Machine-learning estimates, not calculations

hexagonal Co(0001)/In2Ge2O7(110) interface by surrogate r2SCAN+rVV10 (remark: this method failed a lab check: work of separation) => W_sep 1.58 J/m^2